formula	space group	method	C66 [GPa]
LiYNb6Ru2C2	C2/m	ML-DFT-r2SCAN	63